# Learned estimates of DFT results for possibly hypothetical materials

ML-r2SCAN run on La3GaO in Pm-3m, cubic finished: shear modulus = 40.0 GPa
ML-r2SCAN run on Ni3Sn4As4W3 in Imm2, orthorhombic, As–Sn antisite pair, charge: 0 finished: energy to exchange two nearby atoms = 0.32 eV